Calculated results with some random noise added

Q: What does approximate HSE06 give for an Al_Si-F_O pair in hafnium silicate (#141)?
A: The E(+/0) - E_VBM is -0.28 eV.